ML estimates for materials that may not exist (not calculations).

Formula; Symmetry; Case; Functional; Remark; Result
MnSiO3; C2/c; -; ML-r2SCAN+U; -; minimum lattice thermal conductivity κ_min 1.50 W m-1 K-1
As2O11Se2; C2/c; at a temperature of 300 K; ML-DFT (r2SCAN); -; phonon frequency below which 90% of the heat is carried 201 1/cm
Si2Ge; P42/mnm; -; ML-DFT (r2SCAN); -; phonon band centre 278 1/cm
TaFeLaSrO6; Pc; -; ML-r2SCAN+U; -; magnetisation μ_0M 0.001 T
InAgP2Se6; P-31c; at a temperature of 300 K; ML-r2SCAN+rVV10; -; phonon frequency below which 50% of the heat is carried 23.7 1/cm
V3W8; C2/m; -; ML-DFT (r2SCAN); -; ρ × λ (best axis) 9.6 ×10⁻¹⁶ Ω m²
SmP5O14; P21/c; P vacancy; ML-hybrid DFT (HSE06); "further charges may be stable; 4f levels left out"; (0/-1) CTL below the CBM 4.47 eV
F-43m GaN(110) on Pnma BaCO3(001); -; -; ML-r2SCAN+rVV10; -; interface dipole (ID) 2.99 eV